Rough figures, taken from calculations and perturbed at random.

The approximate r2SCAN+rVV10 with HSE06 band edges functional places the valence offset (film less substrate) for NaCl (110) on a hexagonal MoTe₂ (0001) substrate at -2.57 eV.
The approximate r2SCAN+rVV10 with HSE06 band edges functional places the valence offset (film less substrate) for GaS (0001) on a SrMg₂Sb₂ (0001) substrate at about -2.49 eV.
Approximate r2SCAN+rVV10 with HSE06 band edges predicts the valence offset (film less substrate) for BAs (110) on a ScAlN₂ (110) [wurtzite (10-10)] substrate to be about 2.95 eV.
Note that the approximate r2SCAN+rVV10 with HSE06 band edges valence offset (film less substrate) for SrF₂ (111) on a RuGa₂ (001) substrate is -6.30 eV.
Next is CuBSe₂ (101) on a P (010) substrate, where approximate r2SCAN+rVV10 with HSE06 band edges puts the valence offset (film less substrate) at about 0.03 eV.
If you need the valence offset (film less substrate) for Pnma SrCO3(001) on Fdd2 Ba3P4(010), approximate r2SCAN+rVV10 with HSE06 band edges gives about -3.79 eV.
Going by approximate r2SCAN+rVV10 with HSE06 band edges, the valence offset (film less substrate) for MgRh₂O₄ (111) on a GdVO₄ (110) substrate (remark: 4f levels left out) should be 2.0 eV.
The approximate r2SCAN+rVV10 with HSE06 band edges valence offset (film less substrate) for RuTe₂ (100) on a ZnSnSb₂ (100) substrate is -0.3 eV.
In the case of F-43m ZnSe(110) on C2/m Gd3BiO3(100) (remark: 4f levels left out), the valence offset (film less substrate) from approximate r2SCAN+rVV10 with HSE06 band edges is about -2.91 eV.
At the approximate r2SCAN+rVV10 with HSE06 band edges level, the valence offset (film less substrate) for P4/mmm K2PdCl4(111) on P3121 Se(10-10) is about -1.39 eV.
With the approximate r2SCAN+rVV10 with HSE06 band edges functional, the valence offset (film less substrate) for Th₂N₂Te (103) on a HfSe₃ (101̄) substrate works out to about -0.79 eV.
System: t-HfO₂ (100) on a NaMgF₃ (010) substrate; functional: approximate r2SCAN+rVV10 with HSE06 band edges; valence offset (film less substrate): 2.6 eV.
According to approximate r2SCAN+rVV10 with HSE06 band edges, the valence offset (film less substrate) for BaGeF₆ (112̄0) on a cubic GeTe (111) substrate equals -6.1 eV.
Method: approximate r2SCAN+rVV10 with HSE06 band edges; property: valence offset (film less substrate); structure: P42/mnm SnO2(101) on C2/c Ta2O5(100); value: 0.4 eV.
The approximate r2SCAN+rVV10 with HSE06 band edges number for the valence offset (film less substrate) of LaOF (100) on a monoclinic Ga₂O₃ (100) substrate is about 0.87 eV.
The predicted valence offset (film less substrate) for SrMnO₃ (100) on a Mg₂Si (111) substrate, using approximate r2SCAN+rVV10 with HSE06 band edges, is about -1.27 eV.
